Estimated by a model fitted to DFT

ML-predicted r2SCAN+rVV10 predicts that V<sub>2</sub>AlC(0001) on a ZnTe(100) substrate (remark: this method failed a lab check: work of separation) has a work of separation per unit area of 2.21 J m⁻². ML-predicted r2SCAN+rVV10 gives Ni<sub>3</sub>N(0001) on a Nb<sub>5</sub>N<sub>6</sub>(0001) substrate a work of separation per unit area of 2.97 J m⁻². ML-predicted r2SCAN+rVV10 gives Cmcm TaB(001) on P63/mmc Os(10-10) a work of separation per unit area of 6.77 J m⁻². ML-predicted r2SCAN+rVV10 predicts that V(110) on a Ni<sub>2</sub>B(101) substrate has a work of separation per unit area of 5.01 J m⁻². ML-predicted r2SCAN+rVV10 predicts that I4/mmm In(101) on P-1 Nb2Se9(010) (remark: this method failed a lab check: work of separation) has a work of separation per unit area of 0.59 J m⁻². ML-predicted r2SCAN+rVV10 gives WB<sub>2</sub>(10-12) on a WC(10-10) substrate a work of separation per unit area of 4.07 J m⁻². ML-predicted r2SCAN+rVV10 predicts that I4/m Zr5Te4(100) on Fm-3m Au(111) has a work of separation per unit area of 1.45 J m⁻². ML-predicted r2SCAN+rVV10 gives a Co(0001) coating on β-NaFeO2-structured LiGaO<sub>2</sub>(010) (remark: this method failed a lab check: a work of adhesion's change between two substrates) an interface separation energy of 1.67 J m⁻². ML-predicted r2SCAN+rVV10 gives Cmcm TlI(010) on R3m CsGeI3(11-20) a work of separation per unit area of 0.14 J m⁻². ML-predicted r2SCAN+rVV10 gives a Ni(001) coating on scheelite-structured SrMoO<sub>4</sub>(001) (remark: this method failed a lab check: a work of adhesion's change between two substrates) an interface separation energy of 1.15 J m⁻². ML-predicted r2SCAN+rVV10 predicts that Ag(111) on a TiSi(110) substrate has a work of separation per unit area of 1.99 J m⁻². ML-predicted r2SCAN+rVV10 gives hexagonal BN(0001) on a CsS(011) substrate a work of separation per unit area of 0.25 J m⁻². ML-predicted r2SCAN+rVV10 predicts that a La(001) coating on ζ-Fe2N-structured Mo<sub>2</sub>C(111) (remark: this method has passed no lab check, and failed one on pairs that react) has an interface separation energy of 3.08 J m⁻². ML-predicted r2SCAN+rVV10 predicts that a Pt<sub>3</sub>Sn(111) coating on Y-ended aluminium diboride-structured YB<sub>2</sub>(11−21) (remark: this method has passed no lab check, and failed one on pairs that react) has an interface separation energy of 3.13 J m⁻². ML-predicted r2SCAN+rVV10 gives P63/mmc Be(0001) on P63/mmc InGaO3(0001) (remark: this method failed a lab check: work of separation) a work of separation per unit area of 2.49 J m⁻². ML-predicted r2SCAN+rVV10 gives FeNi<sub>3</sub>(110) on a LiZn(110) substrate a work of separation per unit area of 3.18 J m⁻². ML-predicted r2SCAN+rVV10 predicts that YCu<sub>5</sub>(11-21) on a PtIn<sub>2</sub>(110) substrate has a work of separation per unit area of 2.42 J m⁻². ML-predicted r2SCAN+rVV10 predicts that Sn(110) on a Ba<sub>2</sub>SnO<sub>4</sub>(001) substrate (remark: this method failed a lab check: work of separation) has a work of separation per unit area of 0.66 J m⁻². ML-predicted r2SCAN+rVV10 predicts that Cu(001) on ZrC(001) (rock salt structure) (remark: this method has passed no lab check, and failed one on pairs that react) has an interface separation energy of 2.45 J m⁻². ML-predicted r2SCAN+rVV10 gives ScAlN<sub>2</sub>(010) [wurtzite (10-10)] on a Ta<sub>3</sub>N<sub>5</sub>(001) substrate a work of separation per unit area of 3.06 J m⁻². ML-predicted r2SCAN+rVV10 gives NaRhO<sub>2</sub>(10-14) on a LiF(100) substrate a work of separation per unit area of 0.58 J m⁻². ML-predicted r2SCAN+rVV10 predicts that MgTiO<sub>3</sub>(01-12) on a triclinic HfZrO<sub>4</sub>(001) [baddeleyite (001)] substrate has a work of separation per unit area of 2.72 J m⁻². ML-predicted r2SCAN+rVV10 predicts that a Ta(110) coating on SiC(10−10) (4H type) (remark: this method failed its lab check) has an interface separation energy of 3.87 J m⁻². ML-predicted r2SCAN+rVV10 predicts that FePt(001) on a SrSnO<sub>3</sub>(001) substrate (remark: this method failed a lab check: work of separation) has a work of separation per unit area of 2.65 J m⁻². ML-predicted r2SCAN+rVV10 predicts that NiTe<sub>2</sub>(0001) on a Cr<sub>2</sub>AlC(0001) substrate has a work of separation per unit area of 2.67 J m⁻². ML-predicted r2SCAN+rVV10 gives Cr<sub>3</sub>C<sub>2</sub>(100) on a NiAl(110) substrate a work of separation per unit area of 3.72 J m⁻². ML-predicted r2SCAN+rVV10 gives Ti<sub>3</sub>Al(10-10) on a Re(10-10) substrate a work of separation per unit area of 6.14 J m⁻². ML-predicted r2SCAN+rVV10 gives V<sub>3</sub>B<sub>4</sub>(001) on a ZrIr<sub>3</sub>(110) substrate a work of separation per unit area of 5.32 J m⁻². ML-predicted r2SCAN+rVV10 gives DyH<sub>2</sub>(111) on a TaNi<sub>3</sub>(001) substrate a work of separation per unit area of 2.8 J m⁻². ML-predicted r2SCAN+rVV10 predicts that Ga(001) on a TiGe<sub>2</sub>(010) substrate has a work of separation per unit area of 1.52 J m⁻². ML-predicted r2SCAN+rVV10 gives NdMg<sub>2</sub>(111) on an InP(110) substrate (remark: this method failed a lab check: work of separation) a work of separation per unit area of 1.97 J m⁻². ML-predicted r2SCAN+rVV10 gives Pd<sub>2</sub>Si(0001) on a CoSi<sub>2</sub>(111) substrate a work of separation per unit area of 2.96 J m⁻².